## amorphous Al0.7Si0.3O0.66N0.66 on GaAs
ML-r2SCAN with hybrid band edges results
remark: a learned potential made the glass; this method failed a lab check
electron barrier: 2.03 eV

## B1 sodium iodide (100)/cubic gallium phosphide (100) stack
ML-r2SCAN+rVV10 with HSE06 band edges results
valence offset (film less substrate): -1.50 eV

## non-crystalline Co77B15P8
ML-DFT-r2SCAN results
remark: a learned potential made the glass; the modulus is about 15% above a fully relaxed glass's
Young's modulus: 171 GPa

## tetragonal Al1 Tm2 Zn1(001) surface (P4/mmm)
ML-DFT-r2SCAN results
surface energy: 1.43 J/m2

## tetragonal Hg4 S4 Si1 (P42/mmc)
ML-r2SCAN+rVV10 results
estimated band gap: 1.14 eV

## Ge56Te44 glass
ML-r2SCAN+D3 results
remark: a learned potential made the glass
estimated gap without tail states: 1.00 eV

## I41/amd TiO2(101) on Pnma SnS(100)
ML-r2SCAN+rVV10 with HSE06 band edges results
valence offset (film less substrate): -3.29 eV

## Co(0001) on TiO2-ended SrTiO3(001) (cubic perovskite structure)
ML-r2SCAN+rVV10 results
remark: this method failed a lab check
work of separation: 1.51 J/m²

## vanadium(110)/1L arsenene junction
ML-r2SCAN+rVV10 with HSE06 band edges results
remark: this method failed a lab check
electron barrier: 0.92 eV

## film of PtSn2 on Ga2AsSb(001)
ML-DFT-r2SCAN results
interface energy: 0.63 J/m²

## triclinic Al1 N7 O2 Ra1 Si5(001) surface (P1)
ML-DFT-r2SCAN results
ionization potential: 4.50 eV

## Si0.96Y0.04O0.99N0.66 glass
an ML model of a learned potential results
density: 2.74 g/cm³

## K2HgGeTe4 (I-42m)
ML-r2SCAN+rVV10 results
hole mass: 0.71 m_e

## Os3Hf on amorphous ZrO2
ML-DFT-r2SCAN results
remark: a learned potential made the glass
unrelaxed work of separation: 3.52 J/m²

## R-3m Sb2Te2Se(0001) on Fm-3m NaCl(100)
ML-r2SCAN+rVV10 results
remark: this method failed a lab check
work of separation: 0.21 J/m²

## monoclinic Ba1 Ge2 Sn2 (C2/c)
ML-r2SCAN, quasi-harmonic to first order results
mean linear thermal expansion at 300 K by r2SCAN: 13.6 10⁻⁶/K

## NaIn(SeO3)2 (Cc)
ML-DFT-HSE06 results
estimated band gap: 5.12 eV

## hexagonal C1 N1 Zr4 (P63/mmc)
ML-r2SCAN+rVV10, quasi-harmonic to first order results
mean linear thermal expansion at 300 K by r2SCAN: 5.8 10⁻⁶/K

## osmium(0001)–Ca-terminated calcium titanate (010) interface
ML-r2SCAN+rVV10 with HSE06 band edges results
electron barrier: 1.15 eV

## P6/mmm NbAu2(11-20) on P63/mmc Mg3BN3(10-10)
ML-r2SCAN+rVV10 with HSE06 band edges results
remark: this method failed a lab check
electron barrier: 1.00 eV

## amorphous Ge43Te23Se34
ML-r2SCAN with HSE06's shift results
remark: a learned potential made the glass; this method failed a lab check
estimated Tauc gap: 0.70 eV

## orthorhombic O13 Ra4 Sc6 (Iba2), interchange of one Ra atom and one Sc atom, charge: 0
ML-DFT-r2SCAN results
energy to exchange two nearby atoms: 2.61 eV

## monoclinic Ga2 Ge2 O7 (C2/m)
ML-r2SCAN and r2SCAN+rVV10 results
static dielectric constant: 12.4

## HfO2 (P42/nmc), (102) surface
ML-DFT-r2SCAN results
surface energy: 1.37 J/m2